# Predictions of a model fitted to DFT for materials that may not exist (not simulated directly)

We ran ML-r2SCAN+rVV10 with HSE06 band edges on ML BiOBr on a RhTe2 electrode (remark: this method failed a lab check) and found that its Schottky barrier to the conduction band is 0.2 eV.

When ML ZrS3 on a VS2 electrode is calculated with ML-r2SCAN+rVV10 with HSE06 band edges (remark: this method failed a lab check), the Schottky barrier to the conduction band is 0.9 eV.

When ML antimonene on a Tl(10-10) electrode is calculated with ML-r2SCAN+rVV10 with HSE06 band edges (remark: this method failed a lab check), the Schottky barrier to the conduction band is 0.6 eV.

When ML BiOBr on a graphite electrode is calculated with ML-r2SCAN+rVV10 with HSE06 band edges (remark: this method failed a lab check), the Schottky barrier to the conduction band is -0.2 eV.

We ran ML-r2SCAN+rVV10 with HSE06 band edges on ML BiOBr on a Ni(100) electrode (remark: this method failed a lab check) and found that its Schottky barrier to the conduction band is -0.5 eV.

When ML ZrS3 on a PdTe2 electrode is calculated with ML-r2SCAN+rVV10 with HSE06 band edges (remark: this method failed a lab check), the Schottky barrier to the conduction band is 0.2 eV.

We ran ML-r2SCAN+rVV10 with HSE06 band edges on monolayer WSSe (Se side down) on Sb(0001) (remark: this method failed a lab check) and found that its Schottky barrier to the conduction band is 0.8 eV.

When ML WS2 on a ZrSiTe electrode is calculated with ML-r2SCAN+rVV10 with HSE06 band edges (remark: this method failed a lab check), the Schottky barrier to the conduction band is 1.1 eV.